Estimated by a model fitted to DFT

{"formula": "monoclinic HfO2", "case": "single Y atom replacing Hf and the In-on-Hf substitution on neighbouring sites", "xc": "ML-HSE06", "binding energy of the 0 complex [eV]": 1.06}